According to ML-DFT-r2SCAN, Sr<sub>3</sub>Ag<sub>7</sub>Ga<sub>2</sub> (R-3m) has a reflectance at a wavelength of 650 nm of 75.1 %.

At the ML-DFT-r2SCAN level, TaMn<sub>2</sub>BC (Cmcm) shows a reflectance at a wavelength of 650 nm of 56.4 %.